Neural-network predictions for known or invented materials (not calculations):

Mg4As2Te (I-4m2), interstitial Li
functional: an ML model of the study of a defect (r2SCAN, against HSE06's band edges)
remark: further charges may be stable
defect formation energy at mid-gap under the most favorable growth conditions: -0.27 eV

Ba4NaLiCl2O12 (P-6m2), (10-11) surface
functional: ML-DFT (r2SCAN)
IP: 3.99 eV

trigonal CaAs₂O₆ (P3̄1m, trigonal)
functional: ML-r2SCAN+rVV10
shear elastic modulus: 75 GPa

BiTi(PO4)3 (R-3), (0001) surface
functional: ML-r2SCAN+U
IP: 8.40 eV